ML-r2SCAN predicts that amorphous SiO2/HfO2 with an oxide layer of 75% Po and 25% Sc (remark: a learned potential made the glass; this method failed a lab check; the HfO2 is largely crystalline) has a change in threshold voltage of -0.78 V.
ML-r2SCAN with hybrid band edges gives the a-La2O3/4H-SiC insulator-semiconductor interface (remark: a learned potential made the glass; this method failed a lab check) an electron tunneling barrier of 0.0 eV.